Within ML-r²SCAN, Ca2NiP2 (space group #12) is found to have a R(633 nm) of 37.7 %.
Er2Pd5Zn4 (space group #69) was studied in ML-r²SCAN, where its R(633 nm) equals 60.1 %.
Ca2Zn3In (space group #69) was studied in ML-r²SCAN, where its R(633 nm) equals 74.3 %.
Cu6Ni10Pd12Pt9Rh8 (space group #65) was studied in ML-r²SCAN, where its R(633 nm) equals 72.3 %.